tetragonal Mg5Co3 [I4/mcm, tetragonal]
functional: ML-r²SCAN
smallest principal Drude plasma energy ħω_p: 2.7 eV